Estimated by a model fitted to DFT

| compound | space group | system | theory | remark | transition level above valence band (+1/0) [eV] |
|---|---|---|---|---|---|
| HfO2 | Pca21 | B on Hf's site next to Lu on Hf's site | ML-predicted hybrid DFT (HSE06) | shallow levels aren't counted | 0.72 |